According to ML-r²SCAN+rVV10, C8H12O4S in P21 has a formation energy from the elements of -0.35 eV per atom.
According to ML-HSE, V(B) in Ca7Zr(BO3)6 in R-3 (remark: further charges may be stable) has a (+/0) CTL above the VBM of 1.72 eV.
At the ML-r²SCAN level, CdSe(000-1) with a Sr5Si3 overlayer shows an interface energy of -1.93 J/m^2.
At the ML-r²SCAN level, La in Ni at 450 K shows a Gibbs energy of GB segregation of -2.20 eV.
At the ML-r²SCAN level, a (121)-oriented PdIn2 surface in Imma shows a WF of 4.23 eV.
At the ML-r²SCAN+rVV10 with HSE06 band edges level, S(Ga) in defect chalcopyrite cobalt thiogallate (remark: further charges may be stable) shows a (+/0) CTL above the VBM of 0.86 eV.
According to ML-r²SCAN, YPtCuSi2 in P4/nmm has a ħω_p of 5.18 eV.
According to ML-r²SCAN with HSE06's shift, Al–In–W–O glass (18.8 at.% Al, 10.8 at.% In, 6.5 at.% W and 63.9 at.% O) (remark: a learned potential made the glass; this method failed a lab check) has an estimated optical band gap (Tauc) of 4.19 eV.
According to ML-r²SCAN+rVV10 with HSE06 band edges, Ge(Se) in Zn3TeSe2 in Cc (remark: further charges may be stable) has an acceptor ionization energy (0/-) of 0.90 eV.
According to ML-HSE, Ba2YTaSe6 in R-3m has an estimated energy gap of 0.35 eV.
According to ML-r²SCAN, amorphous SiO2/HfO2 with an oxide layer of 75% B and 25% Yb (remark: a learned potential made the glass; this method failed a lab check; the HfO2 is largely crystalline) has a ΔVt of -0.160 V.
According to ML-r²SCAN+rVV10 with HSE06 band edges, SiGe(110) covered by TiC(100) (remark: this method failed a lab check) has an n-type barrier height of 0.51 eV.
According to ML-r²SCAN, CsLiMnO3 in Cmcm has a hole effective mass m_h* of 3.9 m₀.
At the ML-r²SCAN+rVV10 with HSE06 band edges level, Rb2HgO2(001) deposited on Cu2O(110) shows a VBO (Rb2HgO2 − Cu2O) of -1.64 eV.
According to ML-r²SCAN, SnTi2O6 in Cm has an ε(0) of 34.3.
At the ML-r²SCAN level, Al2O3 with a crystalline Nb3TaN4 metal gate (remark: a learned potential made the glass) shows a work per unit area to separate the interface without relaxation of 0.96 J/m^2.
At the ML model of a dielectric-dependent hybrid+SOC level, the KTaO3/Sr0.5Ca0.5ZrO3 interface, pseudomorphic on NdGaO3(001) (remark: this method failed a lab check) shows a CBO (Sr0.5Ca0.5ZrO3 − KTaO3) of 2.06 eV.
At the ML-r²SCAN+rVV10 level, Hf–Ta–Al–O glass (23.6 at.% Hf, 5 at.% Ta, 4.7 at.% Al and 66.7 at.% O) (remark: a learned potential made the glass) shows a formation energy per atom (E_form) of -3.56 eV per atom.
According to ML-r²SCAN, Y2CuMnSe5 in Cmc21 has a formation energy from the elements of -1.43 eV per atom.
According to an ML model of the study of a defect (r²SCAN, against HSE06's band edges, with one trapped carrier's self-interaction removed), Na(Rh) in Y3RhO6 in R-3 (remark: further charges may be stable) has a formation energy of the defect with the Fermi level at mid-gap, under growth conditions that favour it of -0.59 eV.
According to ML-r²SCAN, HfTiSi2 in Pmn21 has an electrical resistivity at 300 K of 22.4 uOhm cm.
At the ML-r²SCAN level, Ca2Zn3NiRu2Pt9 in P3m1 shows a ħω_p of 3.26 eV.
According to ML-HSE, BaCaCu4O4 in P-6 has an estimated energy gap of 2.78 eV.
According to ML-r²SCAN, Al–Si–Sc–O–N glass (29 at.% Al, 10.9 at.% Si, 2.1 at.% Sc, 36.5 at.% O and 21.4 at.% N) (remark: a learned potential made the glass) has a formation energy per atom (ΔE_f) of -2.35 eV per atom.